# Properties predicted by machine learning for known or invented materials (not first-principles results)

Compound & Space group & Case & Theory & Remark & Result \\
\hline
a-Se$_{0.5}$Ge$_{0.26}$Te$_{0.15}$Si$_{0.09}$ & - & - & ML-r2SCAN+D3 & a learned potential made the glass & formation energy per atom (ΔE$_f$) -0.2 eV/atom \\
amorphous niobium calcium zirconium oxynitride (Nb$_{0.55}$Ca$_{0.35}$Zr$_{0.1}$O$_{0.983}$N$_{0.628}$) & - & - & ML-r2SCAN+rVV10 & a learned potential made the glass & mass density (ρ) 4.5 g/cm3 \\
Sc4Ti4TeO16 & P-1 & (101) surface, from the bulk band edges & ML-DFT-HSE06 & - & ionization potential (IP) 6.9 eV \\
K2TlInCl6 & R3 & - & ML-r2SCAN+rVV10 & - & predicted VBM–CBM gap 3.4 eV \\